# Approximate values from a learned model for real and hypothetical materials (not simulated directly)

- Tb2FeGa8 (P4/mmm), (110)-oriented surface: an ML model of the study of adsorption in HSE06 (starting from r2SCAN's structures) HSE06-calculated oxygen adsorption energy ΔE_O -1.0 eV
- La3Zr3In (P-1), (001)-oriented surface: ML-RPBE energy of oxygen adsorption with the revised Perdew–Burke–Ernzerhof (RPBE) functional -2.8 eV
- NiCo2O6 (C2/m), (10-1) surface: ML-r2SCAN r²SCAN adsorption energy of F 1.2 eV
- Y3HfZn3Ga (R-3m), (11-26) surface: an ML model of the study of adsorption in HSE06+D4 (starting from r2SCAN's structures) ΔE_ads of N (HSE06-D4) -2.8 eV
- Sc6HfZr2 (Cmcm), (110)-oriented surface: ML-RPBE E_ads of OOH (RPBE) 1.4 eV
- Ba2NiAlN3 (P-1), (111)-oriented surface: ML-RPBE energy of carbon adsorption with the revised Perdew–Burke–Ernzerhof (RPBE) functional 3.0 eV
- Sr5CaO6 (C2/m), (131)-oriented surface: an ML model of the study of adsorption in HSE06 (starting from r2SCAN's structures) HSE06-calculated fluorine adsorption energy ΔE_F 0.8 eV
- GaPtB (P6222), (10-11) surface: ML-RPBE E_ads of H2O (RPBE) -0.4 eV
- Tl4Ga2Fe6S11 (P63/m), (10-10)-oriented surface: an ML model of the study of adsorption in HSE06+D4 (starting from r2SCAN's structures) ΔE_ads(CO) at the HSE06-D4 level -0.6 eV
- Mg2RhH4 (Immm), (011)-oriented surface: an ML model of the study of adsorption in HSE06+D4 (starting from r2SCAN's structures) ΔE_ads(CO) at the HSE06-D4 level -0.8 eV
- LaTi2Si6 (Cmcm), (010) surface: ML-r2SCAN r²SCAN adsorption energy of O -1.2 eV
- Se5Pt4Ge (Cmmm), (010)-oriented surface: ML-RPBE energy of oxygen adsorption with the revised Perdew–Burke–Ernzerhof (RPBE) functional 1.7 eV
- YPd5Sn (P4/mmm), (001) surface: ML-BEEF-vdW, on RPBE's structures S adsorption energy (BEEF-vdW) -1.5 eV
- YPd3Se4 (Pm-3n), (310)-oriented surface: ML-RPBE energy of hydrogen adsorption with the revised Perdew–Burke–Ernzerhof (RPBE) functional 0.1 eV
- PdAu7 (Fm-3m), (210)-oriented surface: ML-r2SCAN *NH3 adsorption energy ΔE from r2SCAN -0.8 eV
- HfNiC2 (P4/nmm), (001) surface: an ML model of the study of adsorption in HSE06 (starting from r2SCAN's structures) HSE06-calculated oxygen adsorption energy ΔE_O 0.5 eV
- Ni2ZnGeSe3S (Cm), (001) surface: ML-RPBE energy of nitrogen adsorption with the revised Perdew–Burke–Ernzerhof (RPBE) functional 1.8 eV
- Ag2WCo20B6 (Fm-3m), (100) surface: ML-RPBE energy of hydrogen adsorption with the revised Perdew–Burke–Ernzerhof (RPBE) functional -0.5 eV
- SrCa2Bi2 (C2), (10-1) surface: an ML model of the study of adsorption in HSE06 (starting from r2SCAN's structures) HSE06-calculated hydrogen adsorption energy ΔE_H 0.7 eV
- ScPd2Ge (Cmcm), (013) surface: ML-r2SCAN r²SCAN adsorption energy of H -0.5 eV
- Nb3Al2C (P4132), (100)-oriented surface: ML-r2SCAN r²SCAN adsorption energy of F -2.4 eV
- Sc2TiN3 (Immm), (011)-oriented surface: ML-BEEF-vdW, on RPBE's structures O adsorption energy (BEEF-vdW) -1.3 eV
- Si4Se9 (Pca21), (100)-oriented surface: ML-RPBE energy of hydrogen adsorption with the revised Perdew–Burke–Ernzerhof (RPBE) functional 0.9 eV
- SnAlIn5 (P4/mmm), (112)-oriented surface: ML-RPBE E_ads of CO (RPBE) -0.2 eV
- La2Co6Ga (P-3m1), (10-10) surface: ML-r2SCAN r²SCAN adsorption energy of F -2.4 eV
- LiLa2Rh3PdGe3 (P-4m2), (001)-oriented surface: ML-RPBE energy of oxygen adsorption with the revised Perdew–Burke–Ernzerhof (RPBE) functional -1.4 eV
- ZrTi3 (P63/mmc), (20-21) surface: ML-r2SCAN r²SCAN adsorption energy of Cl -3.2 eV
- Mn7Ni17Mg8 (Fm-3m), (100) surface: an ML model of the study of adsorption in HSE06+D4 (starting from r2SCAN's structures) ΔE_ads(CO) at the HSE06-D4 level -2.3 eV
- BaY5Zn6 (Cmmm), (130)-oriented surface: ML-RPBE energy of hydrogen adsorption with the revised Perdew–Burke–Ernzerhof (RPBE) functional -0.6 eV
- Y2SnNi2 (Immm), (011)-oriented surface: ML-RPBE energy of hydrogen adsorption with the revised Perdew–Burke–Ernzerhof (RPBE) functional -0.6 eV
- Mo2Ga (Pnma), (210)-oriented surface: an ML model of the study of adsorption in HSE06 (starting from r2SCAN+rVV10's structures) HSE06-calculated sulfur adsorption energy ΔE_S -2.5 eV
- Sr2Pd4Ge3Sb (P-4m2), (102)-oriented surface: ML-RPBE energy of oxygen adsorption with the revised Perdew–Burke–Ernzerhof (RPBE) functional -0.3 eV